Estimates from a network trained on simulations for possibly hypothetical materials.

an ML model of the study of a defect (r²SCAN+rVV10, against HSE06's band edges) run on ZnCoO2 (space group R3m), Al on Zn's site (remark: further charges may be stable) finished: defect formation energy at mid-gap under the most favorable growth conditions = -0.24 eV
ML-DFT-r2SCAN run on Sr6La4Mg6In2Ni3 (space group Imm2) finished: estimated energy gap = 0.00 eV
ML-DFT-r2SCAN run on Hf (space group P63/mmc), dilute Ti solute finished: enthalpy of dissolution of the solute from its elemental form = 0.21 eV
ML-DFT-HSE06 run on SrNiP2O7 (space group P21/c) finished: ε_∞ = 2.74